Estimates for ideal, clean interfaces

{"formula": "TmTl(110) covered by YB12(111)", "xc": "ML-predicted r2SCAN+rVV10", "interface separation energy [J/m²]": 3.21}
{"formula": "YCu5(10-10) covered by CoSi2(110)", "xc": "ML-predicted r2SCAN+rVV10", "interface separation energy [J/m²]": 3.22}
{"formula": "InSe(0001) (P6_3/mmc) covered by Nb5Ge3(110)", "xc": "ML-predicted r2SCAN+rVV10", "remark": "this method failed a lab check: work of separation", "interface separation energy [J/m²]": 1.82}
{"formula": "I4/mcm Ta2B(001) on Fm-3m Pd(111)", "xc": "ML-predicted r2SCAN+rVV10", "interface separation energy [J/m²]": 5.35}
{"formula": "K2PtCl6(100) covered by Hf2S(10-12)", "xc": "ML-predicted r2SCAN+rVV10", "remark": "this method failed a lab check: work of separation", "interface separation energy [J/m²]": 1.81}
{"formula": "Ti3Ge(101) covered by BaAg5(0001)", "xc": "ML-predicted r2SCAN+rVV10", "interface separation energy [J/m²]": 2.24}
{"formula": "monoclinic MoO2(010) covered by Pt(111)", "xc": "ML-predicted r2SCAN+rVV10", "interface separation energy [J/m²]": 1.95}
{"formula": "P-4m2 Ga2AsP(100) [zincblende (110)] on Cmcm La3TaO7(001)", "xc": "ML-predicted r2SCAN+rVV10", "interface separation energy [J/m²]": 1.33}
{"formula": "interface between Ni(001) and Y2O3(110)", "xc": "ML-predicted r2SCAN+rVV10", "remark": "this method failed a lab check: a work of adhesion's change between two substrates", "work of interfacial separation per unit area [J/m²]": 1.66}
{"formula": "Ba2ZrO4(001) covered by BaZnO2(01-12)", "xc": "ML-predicted r2SCAN+rVV10", "interface separation energy [J/m²]": 0.79}
{"formula": "interface between Au(001) and N-terminated Ta2N(11−21)", "xc": "ML-predicted r2SCAN+rVV10", "remark": "this method has passed no lab check, and failed one on pairs that react", "work of interfacial separation per unit area [J/m²]": 1.74}
{"formula": "interface between Li(110) and Li3PO4(010)", "xc": "ML-predicted r2SCAN+rVV10", "remark": "this method failed a lab check: a work of adhesion's change between two substrates", "work of interfacial separation per unit area [J/m²]": 0.67}
{"formula": "RbH(110) covered by TiSi2(001) (Fddd)", "xc": "ML-predicted r2SCAN+rVV10", "remark": "this method failed a lab check: work of separation", "interface separation energy [J/m²]": 1.04}
{"formula": "ZrB12(111) covered by Mg(0001)", "xc": "ML-predicted r2SCAN+rVV10", "interface separation energy [J/m²]": 4.11}
{"formula": "TlErS2(0001) covered by RbTmS2(0001)", "xc": "ML-predicted r2SCAN+rVV10", "interface separation energy [J/m²]": 0.81}
{"formula": "TaB(111) covered by HfMo2(111)", "xc": "ML-predicted r2SCAN+rVV10", "interface separation energy [J/m²]": 5.43}
{"formula": "TiB2(0001) covered by Ir(111)", "xc": "ML-predicted r2SCAN+rVV10", "interface separation energy [J/m²]": 6.76}
{"formula": "fcc Co(110) covered by AlTi4N3(0001)", "xc": "ML-predicted r2SCAN+rVV10", "interface separation energy [J/m²]": 5.25}
{"formula": "PtTe(0001) covered by Ir(111)", "xc": "ML-predicted r2SCAN+rVV10", "interface separation energy [J/m²]": 1.93}
{"formula": "TaO2(110) covered by Y2C(0001)", "xc": "ML-predicted r2SCAN+rVV10", "interface separation energy [J/m²]": 2.44}
{"formula": "ZrW2(100) covered by Ni3Sn4(001)", "xc": "ML-predicted r2SCAN+rVV10", "interface separation energy [J/m²]": 3.47}
{"formula": "OsP2(010) covered by Ga(001)", "xc": "ML-predicted r2SCAN+rVV10", "remark": "this method failed a lab check: work of separation", "interface separation energy [J/m²]": 1.77}
{"formula": "KBrO3(11-20) covered by Sr3V2O8(01-12)", "xc": "ML-predicted r2SCAN+rVV10", "interface separation energy [J/m²]": 0.61}
{"formula": "Ni3Si(110) covered by ZrTe2(0001)", "xc": "ML-predicted r2SCAN+rVV10", "interface separation energy [J/m²]": 1.85}